A fitted model's guesses for materials that may not exist (not first-principles results)

Formula & Theory & E$_{c}$ − E$_{F}$ at the interface [eV] \\
\hline
Rh(001) on CaF2(111) (fluorite structure) & ML-r2SCAN+rVV10 with HSE06 band edges & 4.2 \\
Ag(001)–GaPO$_{4}$(01$\bar{1}$2) (berlinite type) interface & ML-r2SCAN+rVV10 with HSE06 band edges & 2.4 \\